amorphous Si26Ge10Se64 was studied in ML-r2SCAN (remark: a learned potential made the glass), where its static dielectric constant equals 6.8.
Within ML-r2SCAN, amorphous Sn₀.₃₈In₀.₃₈Al₀.₂₄Ox (remark: a learned potential made the glass) is found to have a static dielectric constant of 14.
amorphous Ge–Se–S (24 at.% Ge, 15 at.% Se and 61 at.% S) was studied in ML-r2SCAN (remark: a learned potential made the glass), where its static dielectric constant equals 5.8.
amorphous silicon aluminum oxynitride (Si₀.₆₈Al₀.₃₂O₀.₉₅₉N₀.₅₈₈) was studied in ML-r2SCAN (remark: a learned potential made the glass), where its static dielectric constant equals 7.0.
Within ML-r2SCAN, amorphous Hf83Ba17 oxynitride with 41% N (remark: a learned potential made the glass) is found to have a static dielectric constant of 21.
Within ML-r2SCAN, amorphous La–Ge–Si–As (18 at.% La, 32 at.% Ge, 21 at.% Si and 29 at.% As) (remark: a learned potential made the glass) is found to have a static dielectric constant of 22.
amorphous Ge–Si–Se (48 at.% Ge, 21 at.% Si and 31 at.% Se) was studied in ML-r2SCAN (remark: a learned potential made the glass), where its static dielectric constant equals 16.
Within ML-r2SCAN, amorphous Ti₀.₇Al₀.₁₅Si₀.₁₅Ox (remark: a learned potential made the glass) is found to have a static dielectric constant of 19.
Within ML-r2SCAN, amorphous AlYOx (Al:Y = 70:30) (remark: a learned potential made the glass) is found to have a static dielectric constant of 12.
amorphous InAlOx (In:Al = 59:41) was studied in ML-r2SCAN (remark: a learned potential made the glass), where its static dielectric constant equals 13.
Within ML-r2SCAN, amorphous HfMgOx (Hf:Mg = 83:17) (remark: a learned potential made the glass) is found to have a static dielectric constant of 18.
amorphous Si₀.₆₉Sr₀.₂₁B₀.₁Ox was studied in ML-r2SCAN (remark: a learned potential made the glass), where its static dielectric constant equals 5.9.
Within ML-r2SCAN, amorphous Sc52Al39Ta9 oxide (remark: a learned potential made the glass) is found to have a static dielectric constant of 16.
amorphous SiNaOx (Si:Na = 79:21) was studied in ML-r2SCAN (remark: a learned potential made the glass), where its static dielectric constant equals 4.9.
amorphous Al₀.₄₈Zn₀.₄₇In₀.₀₅Ox was studied in ML-r2SCAN (remark: a learned potential made the glass), where its static dielectric constant equals 10.
amorphous Y48Nb24Ni15Si13 oxide was studied in ML-r2SCAN (remark: a learned potential made the glass), where its static dielectric constant equals 18.
Within ML-r2SCAN, amorphous Si31Ca29La21P19 oxide (remark: a learned potential made the glass) is found to have a static dielectric constant of 11.
Within ML-r2SCAN, amorphous C91P9 oxide (remark: a learned potential made the glass) is found to have a static dielectric constant of 4.9.
Within ML-r2SCAN, amorphous Ge–Sb–Te–Se (31 at.% Ge, 13 at.% Sb, 28 at.% Te and 28 at.% Se) (remark: a learned potential made the glass) is found to have a static dielectric constant of 26.
amorphous Ta46Ti45Nb9 oxide was studied in ML-r2SCAN (remark: a learned potential made the glass), where its static dielectric constant equals 24.
Within ML-r2SCAN, amorphous SiGePOx (Si:Ge:P = 80:18:2) (remark: a learned potential made the glass) is found to have a static dielectric constant of 4.1.
amorphous Ti90Hf10 oxide was studied in ML-r2SCAN (remark: a learned potential made the glass), where its static dielectric constant equals 31.
Within ML-r2SCAN, amorphous La₀.₆₂Zr₀.₃₈Ox (remark: a learned potential made the glass) is found to have a static dielectric constant of 25.
Within ML-r2SCAN, amorphous In₀.₇₃Hf₀.₂₁Sn₀.₀₆Ox (remark: a learned potential made the glass) is found to have a static dielectric constant of 17.